## Y2Se2O (C2/m, No. 12), neutral O vacancy (V_O), O-rich conditions
ML-r2SCAN results
defect formation enthalpy ΔH_f: 6.61 eV

## CaPr3Te4 (Pm-3m, No. 221), neutral Pr vacancy (V_Pr), Pr-rich conditions
ML-r²SCAN+rVV10 results
defect formation enthalpy ΔH_f: 0.93 eV

## ordered Hf0.5Zr0.5O2 (R3m, No. 160), neutral Zr vacancy (V_Zr), Zr-rich conditions
ML-r2SCAN results
defect formation enthalpy ΔH_f: 15.47 eV

## CaP (P-62m), neutral Ca vacancy, Ca-rich
ML-r2SCAN results
defect formation enthalpy ΔH_f: 4.22 eV